Estimates from a network trained on simulations (not simulated directly):

ML-r2SCAN+rVV10 with HSE06 band edges gives RuAl(110) on top of corundum-structured Al₂O₃(01−12) an n-type barrier height of 4.1 eV.
ML-r2SCAN+rVV10 with HSE06 band edges gives Pd(001) on top of Zr-terminated CaZrO₃(010) an n-type barrier height of 2.9 eV.